A fitted model's guesses for materials that may not exist (not simulated directly)

Ca$_3$TeSe$_2$ in No. 150 by ML-r2SCAN+rVV10 -> mean electron effective mass 0.48 m_e
glassy Si–Mg–O (30.3 at.% Si, 4.5 at.% Mg and 65.2 at.% O) by an ML model of a learned potential -> density 2.25 g/cm³
GaRuO$_4$ in No. 14 by ML-r2SCAN+rVV10 -> bulk modulus 228 GPa
glassy Si–La–Ta–O (28.4 at.% Si, 4.1 at.% La, 1.4 at.% Ta and 66.2 at.% O) by ML-r2SCAN (remark: a learned potential made the glass) -> estimated gap with tail states 4.47 eV
YIn$_{23}$Al$_8$P$_{32}$ in No. 111 by ML-r2SCAN and r2SCAN+rVV10 -> electronic permittivity 8.8
Na$_3$Tm$_2$InSe$_6$ in No. 12, substitutional Mg on the Na site by ML-HSE06 (remark: further charges may be stable; 4f levels left out) -> transition level above valence band (+1/0) 2.15 eV
a-CoZrFe (atomic ratio Co:Zr:Fe = 68:19:13) by ML-r2SCAN (remark: a learned potential made the glass) -> density 8.18 g/cm³
tetragonal AlGaAs$_2$(100) [zincblende (110)]/monoclinic SrSiO$_3$(10$\bar{1}$) by ML-r2SCAN+rVV10 with HSE06 band edges -> valence offset (film less substrate) 3.94 eV
Sr2SiTe2O2 in P21/m, (11-2) surface, from the bulk band edges by ML-r2SCAN+rVV10 -> ionization energy 4.68 eV
SrGa$_2$O$_4$ in No. 62 by ML-r2SCAN+rVV10 -> static dielectric constant 14.7
HfPdAl$_2$ in No. 63, (010) surface by ML-RPBE -> adsorption energy of H by RPBE -0.24 eV
Al$_8$Zn$_3$Si$_7$Ni$_{10}$Pt$_6$ in No. 156 by ML-r2SCAN -> estimated band gap 0.00 eV
LiYRaH$_6$ in No. 216, temperature: 300 by ML-r2SCAN -> mean lattice thermal conductivity with one isotope of each element at 300 K by the Boltzmann equation in r2SCAN 3.9 W/(m K)
Cu$_3$P$_4$S$_3$Br$_3$ in No. 62, substitutional Se on the Br site by ML-DD-RSH-CAM (remark: further charges may be stable) -> transition level above valence band (0/-1) 1.92 eV
Mg$_4$Co$_7$As$_6$ in No. 229 by ML-r2SCAN -> estimated band gap 0.00 eV
largely disordered Cd on top of a-ZrO$_2$, with 2 interfacial O atoms per nm² by ML-r2SCAN (remark: a learned potential made the glass) -> unrelaxed work of separation 2.21 J/m²
amorphous Ta39As29Sn32 by ML-r2SCAN+rVV10 (remark: a learned potential made the glass) -> density 10.02 g/cm³
largely disordered WY on top of a-HfSiO$_4$ by ML-r2SCAN (remark: a learned potential made the glass) -> unrelaxed work of separation 3.40 J/m²
glassy WZrN (atomic ratio W:Zr:N = 76:13:11, ρ = 3.011 g/cm³) by ML-r2SCAN+rVV10 (remark: a learned potential made the glass) -> formation energy 0.43 eV/atom
Be$_4$RuPd in No. 123 by ML-r2SCAN -> bulk modulus 175 GPa
Ba3Zn2 in R-3 by ML-r2SCAN+rVV10 -> estimated band gap 0.00 eV
Hf4CN3 in P63mc by ML-r2SCAN -> shear modulus 179 GPa
cubic MgSc$_2$S$_4$(110)/tetragonal CuAlTe$_2$(110) stack by ML-r2SCAN+rVV10 (remark: this method failed a lab check) -> work of separation 0.69 J/m²
Ag(111) coating on NbO(110) (niobium monoxide structure) by ML-r2SCAN+rVV10 (remark: this method failed a lab check) -> work of separation 2.08 J/m²
InGa$_2$Sb$_3$ in No. 36, Sb interstitial by ML-HSE06 (remark: further charges may be stable) -> transition level above valence band (0/-1) 0.48 eV
LaScO$_3$/NaSbO$_3$ interface on a (001) SrTiO$_3$ substrate by an ML model of a dielectric-dependent hybrid with spin–orbit coupling (remark: this method failed a lab check) -> hole barrier from the first layer into the second 0.84 eV
BaSrYTaO$_6$ in No. 4 by ML-r2SCAN -> hole mass 4.4 m_e
Pb(111) contact to 1L BiOBr by ML-r2SCAN+rVV10 -> unrelaxed work of separation 0.31 J/m²
ZrTi$_4$Al$_2$C$_4$N$_2$ in No. 164, (01$\bar{1}$3) surface by an ML model of the study of adsorption in HSE06+D4 (starting from r2SCAN's structures) -> adsorption energy of OH by HSE06+D4 -1.71 eV
CuMoSnTe4 in Imma, (103) surface by ML-r2SCAN+rVV10 -> surface energy 0.50 J/m2
AsTaTe in No. 129, (001) surface by ML-r2SCAN -> work function 4.71 eV
Ac6Ni3P3S11 in P4/nmm by ML-vdW-DF-cx -> estimated band gap 0.00 eV